Estimates, from a fitted model

For each compound: ML-estimated modulus of elasticity [GPa]; ML-estimated average volume per atom [Å^3]
MnNi0.81V0.19Ge | 152 13.5
TaHfGa | 197 18.2
Gd2Ti2N7 | 275 11.4
CPd | 158 11.5
Ti0.74W0.26C | 512 10.3
RbScSe2 | 66 27
FePt0.06Co0.94Ni | 178 11.5
K2Li2S4Pb (space group Fddd, #70) | 29.6 25
CrNbTe4 | 57 26
Ni4Sb6.6Sn5.4 | 113 23
Zr3Ni | 103 19.9
Cu2Ga0.11Ge0.89Se3 | 56 22
Nb0.08Hf0.92C0.97 (space group Fm-3m, #225) | 448 12.7
diholmium tritelluride (Ho2Te3) | 61 33
Ta6Al7 | 239 16.3
Hf0.82Zr0.18B2 | 538 10.0